# Output of a DFT surrogate for possibly hypothetical materials

SrZn2As2(0001) (P-3m1)/GaN(10-10) (P6_3mc) interface by ML-r2SCAN+rVV10 with HSE06 band edges → valence-band offset (film minus the substrate) 1.7 eV
rhombohedral PdScAs2 (0001) [R32, rhombohedral] by ML-r²SCAN → E_surf 0.8 J m-2
monolayer Sb2Te3 supported on VN(100) by ML-r2SCAN+rVV10 → Wad (unrelaxed) 0.5 J m-2
monoclinic Pt3MoZn4Hf3Li2 [Pm, monoclinic] by ML-r²SCAN → electron-phonon resistivity at 300 K 50 μΩ cm
trigonal GaMnCrNbC2 [P3m1, trigonal] by ML-r²SCAN → elastic shear modulus 108 GPa
CoPt5Bi [P4/mmm] by ML-r²SCAN → formation energy -0.1 eV/atom
triclinic GaMg2AsN4 [P1, triclinic] by ML-r²SCAN → formation energy -0.6 eV/atom
orthorhombic Ca2Pd3 [Cmcm, orthorhombic] by ML-r²SCAN → predicted Eg 0.0 eV